A machine-learned model estimated all of the following values to approximate the stated functional; they are not calculations or measurements. Some random noise has been added.

Our estimated r²SCAN estimate of the interfacial segregation energy (energy at the preferred interface site, taking the semiconductor interior as zero) for the Y3Si5/Ge (001) heterointerface hosting Nb at an interstitial site (remark: an idealized interface) is -2.3 eV.
With estimated r²SCAN, the interfacial segregation energy for an interstitial N atom at the interface of NiB on Ge (110) (remark: an idealized interface) is about -1.26 eV.
For interstitial Cl at the buried interface of YGe-covered Si (001) (remark: an idealized interface), the segregation energy (negative when the best interface site is more stable than a site inside the semiconductor) at the estimated r²SCAN level of theory is about -3.2 eV.
For LaGe on Si (110) with one S atom in an interstitial position at the interface (remark: an idealized interface), the interfacial segregation energy at the estimated r²SCAN level of theory is about -3.36 eV.
At the estimated r²SCAN level, the interfacial segregation energy (energy at the preferred interface site, taking the semiconductor interior as zero) for the Ni_i defect at the interface between LaGe (relaxed from COD 7222537) and Si (111) (remark: an idealized interface) is about -1.33 eV.
As for interstitial Li placed at the a-TaYO4-on-Si (001) interface (remark: an idealized interface; a learned potential made the glass), the interfacial segregation energy (energy at the preferred interface site, taking the semiconductor interior as zero) with estimated r²SCAN comes out at about -1.7 eV.
In the estimated r²SCAN description of vanadium at an interstitial site at the Si (111) face beneath a layer of Bi (remark: an idealized interface), the interfacial segregation energy is -0.8 eV.
Using estimated r²SCAN, we find that the segregation energy for the TaIr3/Si (110) heterointerface hosting a substitutional Zn atom (remark: an idealized interface) is -2.05 eV.
If estimated r²SCAN is used for B occupying one Si site at the a-Al2O3/Si3Ge (001) interface (remark: an idealized interface; a learned potential made the glass), the resulting dopant segregation energy (positive if the dopant prefers the semiconductor interior to every interface site) is -0.42 eV.
With estimated r²SCAN, the interfacial segregation energy (energy at the preferred interface site, taking the semiconductor interior as zero) for the Nb_i defect where Mo meets SiGe (110) (remark: an idealized interface) is -3.0 eV.
For substitutional Se at the interface of PtGe on Si (111) (remark: an idealized interface), the estimated r²SCAN segregation energy (final minus initial energy as the dopant leaves the semiconductor interior for the best interface site) is -1.06 eV.
Question: For Gd5Si3 (relaxed from COD 1533596) on Si (111) with one F atom in an interstitial position at the interface (remark: an idealized interface), what is the bulk-to-interface segregation energy in estimated r²SCAN? Answer: about -3.6 eV.
Result for Al substituting for Si located at the Si (111)/YB2 boundary (remark: an idealized interface), estimated r²SCAN level, segregation energy: -0.4 eV.
In the estimated r²SCAN description of an extra Hf atom between lattice sites at the interface of Cd on Si (001) (remark: an idealized interface), the dopant segregation energy is -1.8 eV.
Within the estimated r²SCAN approximation, the segregation energy (final minus initial energy as the dopant leaves the semiconductor interior for the best interface site) for the Zn_Si substitutional defect at the Si (001) face beneath a layer of NbCo2Ga (remark: an idealized interface) takes the value -3.2 eV.
For an extra N atom between lattice sites at the buried interface of Hf4CuSi4 (relaxed from COD 7213544)-covered Si (001) (remark: an idealized interface), we find the estimated r²SCAN bulk-to-interface transfer energy (dopant energy at the best interface site minus that in the semiconductor) to be -2.12 eV.
Density functional theory with estimated r²SCAN puts the dopant segregation energy (best interface site relative to the semiconductor interior, negative if the interface is preferred) for ScSi on Ge (110) with interstitial Nb at the interface (remark: an idealized interface) at about -3.34 eV.
